Within ML-r2SCAN+rVV10, SrGa4Te7 (Pmn21) (at 300 K) is found to have a κ$_L$ (isotopically pure) of 0.5 W/m-K.

monoclinic Cu$_5$Ga$_5$Zn$_6$Zr$_2$Te$_{12}$Se$_6$ (C2/c, monoclinic) (T/K = 300) was studied in ML-r2SCAN, where its κ$_L$ (isotopically pure) equals 2.7 W/m-K.

rhombohedral In$_3$Al$_9$N$_8$O$_4$ (R3m, rhombohedral) was studied in ML-r2SCAN, where its r2SCAN-BTE orientationally averaged lattice thermal conductivity at 300 K in the isotopically pure limit equals 27 W/m-K.

triclinic Tl$_2$MgSF$_{14}$ (P$\bar{1}$, triclinic) was studied in ML-r2SCAN, where its r2SCAN-BTE orientationally averaged lattice thermal conductivity at 300 K in the isotopically pure limit equals 0.9 W/m-K.

Within ML-r2SCAN, Ra3Sc2Ga4SO10 (P4/mmm) (at 300 K) is found to have a κ$_L$ (isotopically pure) of 2.8 W/m-K.

Within ML-r2SCAN, triclinic CaP$_2$O$_4$ (P$\bar{1}$, triclinic) (temperature: 300) is found to have a r2SCAN-BTE orientationally averaged lattice thermal conductivity at 300 K in the isotopically pure limit of 2.5 W/m-K.

trigonal Zn$_2$SnCN$_4$ (P$\bar{3}$m1, trigonal) (temperature: 300) was studied in ML-r2SCAN, where its r2SCAN-BTE orientationally averaged lattice thermal conductivity at 300 K in the isotopically pure limit equals 6 W/m-K.

monoclinic Ga$_4$Co$_2$O$_9$ (C2/m, monoclinic) was studied in ML-r2SCAN, where its r2SCAN-BTE orientationally averaged lattice thermal conductivity at 300 K in the isotopically pure limit equals 25 W/m-K.

Within ML-r2SCAN+rVV10, Y3Al9SiC10 (Pbca) (temperature: 300) is found to have a r2SCAN-BTE orientationally averaged lattice thermal conductivity at 300 K in the isotopically pure limit of 6 W/m-K.

orthorhombic SnBaSr (Pnma, orthorhombic) (T/K = 300) was studied in ML-r2SCAN, where its κ$_L$ (isotopically pure) equals 1.1 W/m-K.

tetragonal Al$_4$SrO$_7$ (I4/mmm, tetragonal) was studied in ML-r2SCAN, where its r2SCAN-BTE orientationally averaged lattice thermal conductivity at 300 K in the isotopically pure limit equals 6 W/m-K.

Within ML-r2SCAN+U, orthorhombic Ni$_2$ZnSrF$_8$ (Cmmm, orthorhombic) (T/K = 300) is found to have a κ$_L$ (isotopically pure) of 3 W/m-K.